Surrogate-model predictions

compound  functional  remark  result
Ag(110)/hexagonal NbN(10-10) interface  estimated r²SCAN+rVV10  -  work per unit area to separate the interface into two free surfaces 1.61 J/m2
Cu2ZnSnS4(100)/KH(100) interface  estimated r²SCAN+rVV10  -  work per unit area to separate the interface into two free surfaces 0.51 J/m2
Pm-3m VIr3(110) on P-31m BaSb2O6(10-11)  estimated r²SCAN+rVV10  this method failed a lab check: work of separation  work per unit area to separate the interface into two free surfaces 2.54 J/m2
I4/mmm Ba2PbO4(110) on R3m MoS2(0001)  estimated r²SCAN+rVV10  -  work per unit area to separate the interface into two free surfaces 0.41 J/m2
ThP(100)/Fe3Si(100) interface  estimated r²SCAN+rVV10  -  work per unit area to separate the interface into two free surfaces 3.34 J/m2
BaCu2O2(001)/BaHfN2(001) interface  estimated r²SCAN+rVV10  -  work per unit area to separate the interface into two free surfaces 1.88 J/m2
BeS(100)/PbF2(111) interface  estimated r²SCAN+rVV10  -  work per unit area to separate the interface into two free surfaces 1.16 J/m2
Mg(0001) on TiSi2(001) (C54 structure)  estimated r²SCAN+rVV10  this method has passed no lab check, and failed one on pairs that react  reversible work per unit area to separate the interface into two free surfaces 1.69 J/m2
tetragonal MoO2(001)/Ti3Ge(110) interface  estimated r²SCAN+rVV10  -  work per unit area to separate the interface into two free surfaces 3.62 J/m2
Fm-3m Pt(111) on I4/mcm Ta2B(211)  estimated r²SCAN+rVV10  -  work per unit area to separate the interface into two free surfaces 5.56 J/m2
Ca(001)/C(110) (diamond structure) interface  estimated r²SCAN+rVV10  this method failed its lab check  reversible work per unit area to separate the interface into two free surfaces 2.8 J/m2
TlInSe2(100)/ZnO(10-10) interface  estimated r²SCAN+rVV10  -  work per unit area to separate the interface into two free surfaces 0.47 J/m2
VP(10-10)/CaHCl(001) interface  estimated r²SCAN+rVV10  this method failed a lab check: work of separation  work per unit area to separate the interface into two free surfaces 0.2 J/m2
Nb(100)/NbTe4(110) interface  estimated r²SCAN+rVV10  -  work per unit area to separate the interface into two free surfaces 2.63 J/m2
Al(111) on CeO2(110) (fluorite structure)  estimated r²SCAN+rVV10  this method failed a lab check: a work of adhesion's change between two substrates  reversible work per unit area to separate the interface into two free surfaces 1.89 J/m2
NbSe2(0001)/Nb3Te(110) interface  estimated r²SCAN+rVV10  -  work per unit area to separate the interface into two free surfaces 2.45 J/m2